Compound  Space group  Case  Theory  Remark  Result
NaLi2PO4  Pmn21  (010) surface  ML-r2SCAN meta-GGA  -  ionization potential 6.10 eV
Zn₂AuSbO₆(0 1 1) slab  #66  -  ML-r²SCAN+rVV10  -  ionization potential 6.93 eV
La₂TeS₂  #122  -  ML-r2SCAN meta-GGA  -  predicted band gap 1.84 eV
crystalline Zr₃BaN₄/a-ZrO₂ interface  -  -  ML-r2SCAN meta-GGA  a learned potential made the glass; this method failed a lab check  effective work function 3.47 eV
K₀.₅Na₀.₅TaO₃/BiGa₀.₂₅Sc₀.₇₅O₃ heterostructure, strained to La₀.₅Bi₀.₅Al₀.₂₅In₀.₇₅O₃ (001)  -  -  an ML model of a dielectric-dependent hybrid with spin–orbit coupling  this method failed a lab check  hole barrier from the first layer into the second -0.82 eV
Fe  #194  Si in dilute solid solution  ML-r2SCAN meta-GGA  -  heat of solution from its element -0.98 eV
In₀.₆₈₇₅Al₀.₃₁₂₅As₀.₁₈₇₅P₀.₈₁₂₅/germanium heterostructure, strained to InP (001)  -  -  ML-HSE06 with spin–orbit coupling  this method failed a lab check  hole barrier from the first layer into the second -1.06 eV
Ti₄MnInGa₂(1 1 4) slab  #47  -  ML-r2SCAN meta-GGA  -  surface energy 1.58 J/m²
Sc₆Sb₃Se₂S  #12  -  ML-r2SCAN meta-GGA  -  shear modulus 48.7 GPa
SrMnGa₄  #51  -  ML-r2SCAN meta-GGA  -  shear modulus 35.0 GPa
BiAsO4  I41/a  As on Bi's site  ML-HSE06 hybrid DFT  further charges may be stable  transition level above valence band (0/-1) 3.15 eV
amorphous Zr72Pb12Al12Lu4 oxide  -  -  ML-r²SCAN+rVV10  a learned potential made the glass  formation energy -3.42 eV/atom
barium stannate/LaSc₀.₅In₀.₅O₃ heterostructure, strained to SrHfO₃ (001)  -  -  an ML model of a dielectric-dependent hybrid with spin–orbit coupling  this method failed a lab check  hole barrier from the first layer into the second -0.56 eV
LiMnCo2Ni2Sb2  P-6m2  (11-22) surface  ML-r2SCAN meta-GGA  -  adsorption energy of H by r2SCAN -0.74 eV
Ti₂Ga₃ contact to 4H-SiC (0001)  -  -  ML-r²SCAN with HSE06 band edges  this method failed a lab check  electron barrier 0.98 eV
Sr2VAuO6  Ibam  -  ML-HSE06 hybrid DFT  -  predicted band gap 3.14 eV
BaNiB2Mo3O14  P2  -  ML-r²SCAN+U  without LO-TO splitting  top optical phonon 1200 cm⁻¹
Mn₄CrAsP₂  #187  -  ML-PBEsol with spin–orbit coupling  -  resistivity at 300 K 92 μΩ cm
Pnma Sb2Se3(101) on P63/mmc InSe(0001)  -  -  ML-r²SCAN+rVV10 with HSE06 band edges  -  valence offset (film less substrate) -0.12 eV
Ag8Zn  I4/mmm  (105) surface  ML-RPBE  -  adsorption energy of N by RPBE 2.04 eV
DyRhSn  #62  -  ML-r2SCAN meta-GGA  -  plasma frequency 3.37 eV
a-Zr₀.₈Si₀.₂O₂ in contact with SiGe  -  -  ML-r²SCAN with hybrid band edges  a learned potential made the glass; this method failed a lab check  electron barrier 1.75 eV
melt-quenched amorphous La₂₉.₁Sr₁₃.₇O₅₇.₃  -  -  ML-r²SCAN with HSE06's shift  a learned potential made the glass; this method failed a lab check  predicted Tauc gap 4.53 eV
molybdenum phosphide contact to zinc oxide (0001)  -  -  ML-r²SCAN with HSE06 band edges  this method failed a lab check  electron barrier -0.11 eV
C₂₆H₃₈N₄NiO₄  #2  -  ML-r²SCAN+rVV10  -  mean electron mass 13.0 electron masses
InGaAs (In fraction 0.625)/In₀.₃₇₅Ga₀.₆₂₅As₀.₇₅Sb₀.₂₅ heterostructure, strained to InP (001)  -  -  ML-HSE06 with spin–orbit coupling  this method failed a lab check  hole barrier from the first layer into the second -0.26 eV
Ca₂TaNiWO₈  #15  at T = 300 K  ML-r²SCAN+U  -  isotopically pure lattice thermal conductivity 3.7 W/(m K)
crystalline Pb₃Ni/a-Al₂O₃ interface  -  -  ML-r2SCAN meta-GGA  a learned potential made the glass  unrelaxed work of separation 0.22 J/m²
barium telluride (100)/zinc antimonate (101), coincidence cell 2  -  -  ML-r²SCAN+rVV10  this method failed a lab check  work of separation 1.11 J/m²
Zr₂FeNiSb₂  #160  -  ML-r2SCAN meta-GGA  -  predicted band gap 0.95 eV
calcium stannate/BiLuO₃ heterostructure, strained to La₀.₅Y₀.₅ScO₃ (001)  -  -  an ML model of a dielectric-dependent hybrid with spin–orbit coupling  this method failed a lab check  electron barrier from the first layer into the second 0.78 eV
Ba₂PdAu₄Ga₃  #115  -  ML-r2SCAN meta-GGA  -  plasma frequency 4.22 eV